Rough figures, taken from calculations and perturbed at random.

System: Cl migration by the vacancy mechanism in ZnSe (F-43m, zinc-blende, on Se's site, paired with a vacancy of Se, charge +3) (remark: The guest and the vacancy have formal charges of one sign, so they may repel, and be kept together only by the definition); functional: approximate r²SCAN; ΔEm for 3D migration: 1.7 eV.
According to approximate HSE06, the migration barrier in the (0 0 1) plane for diffusion of Ga-site Si via Ga vacancies in gallium nitride (charge state -2) equals about 3.45 eV.
With the approximate r²SCAN functional, the migration barrier in the (0 0 1) plane for Mn hopping between interstitial positions in aluminum nitride (charge state +1) (remark: The lowest form's or the saddle's largest moves, in the smaller cell and then in HSE06, add up to over 0.8 Å, so HSE06's value is less sure; At the highest saddle the closed shell isn't the lowest electronic state; If the spin changes on the way, to 4 unpaired electrons, the barrier in r2SCAN could be as low as 0.92 eV; If the spin changes on the way, to 4 unpaired electrons, the barrier in HSE06 could be as low as 0.72 eV; If the spin changes on the way, to 2 unpaired electrons, the barrier in r2SCAN in the smaller cell could be as low as 1.69 eV) works out to 3.03 eV.
Approximate HSE06 | Cr hopping between interstitial positions in zinc oxide (charge state +3, unpaired electrons: 3) | migration barrier in the (0 0 1) plane | about 1.40 eV
Approximate r²SCAN puts the ΔEm for 3D migration for He hopping between interstitial positions in gold (remark: The final single points moved r2SCAN's barrier by -0.08 eV, so it depends on the k-points, or on which electronic state a run finds) at 0.30 eV.
Approximate HSE06 puts the ΔEm for 3D migration for Ag hopping between interstitial positions in garnet YAG (charge state +1) at about 0.59 eV.
We consider Zr migration by the vacancy mechanism in Ni (Fm-3m, fcc, on Ni's site, paired with a vacancy of Ni), for which the approximate r²SCAN ΔEm for 3D migration is 1.50 eV.
